Machine-learning estimates, not calculations

| Crystal | Space group | Case | Method | Migration barrier [eV] |
|---|---|---|---|---|
| SiC | P63mc | Fe diffusing interstitially, 4H, triply positive | surrogate r²SCAN | 2.82 |
| CdTe | - | Vac_Cd-mediated Ti_Cd diffusion, doubly negative | surrogate HSE06 | 1.36 |
| HfO2 | Pca21 | Pd diffusing interstitially, polar orthorhombic, net charge 0 | surrogate r²SCAN | 1.22 |